# Learned estimates of DFT results for materials that may not exist (not first-principles results)

V on ZnO(000-1) by ML-DFT (r2SCAN) → interfacial energy σ -2.8 J/m^2
Y2Au on Si(111), with segregated Hf by ML-DFT (r2SCAN) → interfacial energy σ -0.3 J/m^2
Ti₃Rh₅ deposited on CdZnTe₂(110) by ML-DFT (r2SCAN) → interfacial energy σ 1.0 J/m^2
LaRh₂ deposited on InGaAs₂(001) by ML-DFT (r2SCAN) → interfacial energy σ -0.3 J/m^2
Bi deposited on GaN(0001̄) by ML-DFT (r2SCAN) → interfacial energy σ 1.5 J/m^2
Ni2Ge on SiGe(001) by ML-DFT (r2SCAN) → interfacial energy σ 0.7 J/m^2
IrGe on InGaAs2(110) by ML-DFT (r2SCAN) → interfacial energy σ 0.9 J/m^2
ScGa deposited on Cd₂SeTe(110) by ML-DFT (r2SCAN) → interfacial energy σ -0.6 J/m^2
Pt2Ga3 on c-BN(001) by ML-DFT (r2SCAN) → interfacial energy σ 4.4 J/m^2
TaSi2 on GaN(10-10) by ML-DFT (r2SCAN) → interfacial energy σ 1.9 J/m^2
VRh deposited on GaAs(001) by ML-DFT (r2SCAN) → interfacial energy σ 0.5 J/m^2
BePd on Ga2AsP(110) by ML-DFT (r2SCAN) → interfacial energy σ 0.9 J/m^2
TaNi₂Ga deposited on O-terminated diamond(001) by ML-DFT (r2SCAN) → interfacial energy σ -2.2 J/m^2
TaRu deposited on AlGaAs₂(001) by ML-DFT (r2SCAN) → interfacial energy σ 0.7 J/m^2
In deposited on α-Ga₂O₃(112̄0) by ML-DFT (r2SCAN) → interfacial energy σ 0.6 J/m^2
TaNi3 on InAs(001) by ML-DFT (r2SCAN) → interfacial energy σ 1.0 J/m^2